Estimates for ideal, clean interfaces

When Pd(111) on Si3N4(0001) (β-silicon nitride structure) is calculated with surrogate r²SCAN+rVV10 (remark: this method failed its lab check), the work of interfacial separation per unit area is 2.28 J m-2.
We ran surrogate r²SCAN+rVV10 on the tetragonal Cu₂CdSnS₄ (001)/orthorhombic BaI₂ (100) interface and found that its interface separation energy is 0.29 J m-2.
When the hexagonal SrPd₅ (0001)/hexagonal Ho (0001) interface is calculated with surrogate r²SCAN+rVV10, the interface separation energy is 4.52 J m-2.
We ran surrogate r²SCAN+rVV10 on Fm-3m ScSe(100) on F-43m AlAs(100) (remark: this method failed a lab check: work of separation) and found that its interface separation energy is 1.35 J m-2.
When P4/mmm TaRu(111) on C2/m Ni3Sn4(100) is calculated with surrogate r²SCAN+rVV10, the interface separation energy is 3.95 J m-2.
We ran surrogate r²SCAN+rVV10 on Al(001) on TiO2(100) (rutile structure) (remark: this method failed a lab check: a work of adhesion's change between two substrates) and found that its work of interfacial separation per unit area is 1.19 J m-2.
When the cubic HfRu (100)/MoSi2-type OsAl₂ (001) interface is calculated with surrogate r²SCAN+rVV10 (remark: this method failed a lab check: work of separation), the interface separation energy is 6.17 J m-2.
When the cubic YSb (100)/face-centered cubic Rh (111) interface is calculated with surrogate r²SCAN+rVV10, the interface separation energy is 2.74 J m-2.
When the full-Heusler Co₂FeGa (100)/trigonal La₂O₃ (0001) interface is calculated with surrogate r²SCAN+rVV10 (remark: this method failed a lab check: work of separation), the interface separation energy is 1.47 J m-2.
When Ti(0001) on C(111) (diamond structure) is calculated with surrogate r²SCAN+rVV10 (remark: this method failed its lab check), the work of interfacial separation per unit area is 3.52 J m-2.
When the monoclinic Cu₂SiSe₃ (010)/cubic ScNiBi (110) interface is calculated with surrogate r²SCAN+rVV10, the interface separation energy is 1.41 J m-2.
When the tetragonal FePt (101)/hexagonal ZnO (101̄0) interface is calculated with surrogate r²SCAN+rVV10 (remark: this method failed a lab check: work of separation), the interface separation energy is 1.37 J m-2.
When the hexagonal NbN (101̄0)/orthorhombic Ca₂Ge (100) interface is calculated with surrogate r²SCAN+rVV10 (remark: this method failed a lab check: work of separation), the interface separation energy is 1.35 J m-2.
We ran surrogate r²SCAN+rVV10 on the tetragonal YSi₂ (001)/trigonal SiTe₂ (0001) interface and found that its interface separation energy is 0.59 J m-2.
When the MgCu2-type ScNi₂ (111)/hexagonal Nb₄AlC₃ (0001) interface is calculated with surrogate r²SCAN+rVV10, the interface separation energy is 4.6 J m-2.
We ran surrogate r²SCAN+rVV10 on the tetragonal Y₂BiO₂ (101)/anti-ThCr2Si2-type Gd₂BiO₂ (103) interface and found that its interface separation energy is 1.29 J m-2.